Values estimated by a neural network for possibly hypothetical materials (not first-principles results).

* Eu3ThMg3Fe3AsH13 [P213]: ML-r2SCAN electron effective mass mn* (density of states) 3.7 m0
* AgCuZnF6 [C2/c]: ML-r²SCAN+U electron effective mass mn* (density of states) 8.2 m0